Approximate values from a learned model for known or invented materials (not calculations)

When Mo8P5 on AlN(0001) is calculated with ML-r2SCAN with HSE06 band edges (remark: this method failed a lab check), the φBn is 2.27 eV.
When tetragonal Ga2AsP(100) [zincblende (110)] with a cubic Si(111) overlayer is calculated with ML-r2SCAN+rVV10 with HSE06 band edges, the VBO (film relative to the substrate) is 0.16 eV.
We ran ML-r2SCAN on Na2Ba in R3m and found that its formation energy is -0.02 eV per atom.
When Co2ScGa3 in R-3, No. 148 is calculated with ML-r2SCAN, the formation energy is -0.36 eV per atom.